Estimates from a network trained on simulations for known or invented materials (not first-principles results)

With an ML model of an optimally tuned hybrid, we obtain for Na7LiC8N8 in R-3m, no. 166 an estimated bandgap of 8.86 eV.
Calculations on Mn18CoTi8O36 in C2/m, no. 12 with ML-HSE06 yield an estimated bandgap of 2.56 eV.
With ML-HSE06, we obtain for Ag2ZnSiSeS3 in Cm, no. 8 an estimated bandgap of 2.07 eV.
With ML-HSE06, we obtain for LaCe3O4Br4 in Amm2, no. 38 an estimated bandgap of 3.27 eV.
With ML-HSE06, we obtain for Mg3Ga2N4 in P-3m1, no. 164 an estimated bandgap of 1.77 eV.
Calculations on CsCrSnSe4 in Pm, no. 6 with ML-HSE06 yield an estimated bandgap of 1.30 eV.
Calculations on Cs2HgGeS4 in I-42m, no. 121 with ML-HSE06 yield an estimated bandgap of 3.18 eV.
Calculations on Na2MgBr4 in Cmmm, no. 65 with ML-HSE06 yield an estimated bandgap of 5.43 eV.
With ML-HSE06, we obtain for La7Co16GaO32 in P2 an estimated bandgap of 1.96 eV.
With ML-GW (G₀W₀@r2SCAN), we obtain for Ga2TaO5 in P1 an estimated bandgap of 4.09 eV.
Calculations on Sr3Ca5Te8 in P-4c2, no. 116 with ML-HSE06 yield an estimated bandgap of 2.34 eV.
With ML-HSE06, we obtain for Ra2GeF8 in C2/m, no. 12 an estimated bandgap of 7.50 eV.
Calculations on SrCuWO5 in C2/c, no. 15 with ML-HSE06 yield an estimated bandgap of 3.21 eV.
Calculations on FrNp2S6 in P-1 with ML-HSE06 yield an estimated bandgap of 1.09 eV.
With ML-HSE06, we obtain for CaSmNiScO6 in Pc, no. 7 (remark: 4f levels left out) an estimated bandgap of 2.72 eV.
Calculations on SrZnGa2S5 in Pna21 with ML-HSE06+D3 yield an estimated bandgap of 3.60 eV.
With ML-HSE06, we obtain for Ba3MgTl4Ni4F24 in C2 an estimated bandgap of 1.87 eV.
Calculations on Al31Ge16SbS16 in P2, no. 3 with ML-HSE06 yield an estimated bandgap of 1.39 eV.
Calculations on RbCaPaSe4 in I4mm, no. 107 with ML-HSE06 yield an estimated bandgap of 2.02 eV.
With ML-HSE06, we obtain for AgTi3Pd8S16 in R3m an estimated bandgap of 0.00 eV.
Calculations on MgZnSi2O6 in P2 with ML-HSE06 yield an estimated bandgap of 5.92 eV.
Calculations on Rb2Sr2Ca5 in Cmcm, no. 63 with ML-HSE06 yield an estimated bandgap of 0.00 eV.
With ML-HSE06, we obtain for NaAgTiSe3 in P-31m, no. 162 an estimated bandgap of 0.81 eV.
Calculations on BeAl2Se4 in I-4, no. 82 with ML-HSE06 yield an estimated bandgap of 3.46 eV.
With ML-GW (G₀W₀@HSE06), we obtain for Sr2SnO4 in I4/mmm an estimated bandgap of 5.55 eV.
With ML-HSE06, we obtain for gallium monoiodide in F-43m, no. 216 an estimated bandgap of 2.25 eV.
Calculations on C11H7NO2 in P-1, no. 2 with ML-DD-r2SCANH with spin-orbit coupling yield an estimated bandgap of 4.00 eV.
With ML-HSE06, we obtain for CuIrO3 in Pmma, no. 51 an estimated bandgap of 0.04 eV.
With ML-HSE06, we obtain for Bi2Sn3Se6 in R-3m, no. 166 an estimated bandgap of 0.37 eV.
Calculations on Ta2Al2SiSbTe8 in Pna21, no. 33 with ML-HSE06 yield an estimated bandgap of 0.30 eV.
Calculations on aluminium titanate in Cmcm, no. 63 with ML-HSE06+D3 yield an estimated bandgap of 4.77 eV.
Calculations on RbMgAsO4 in R-3, no. 148 with ML-HSE06 yield an estimated bandgap of 5.66 eV.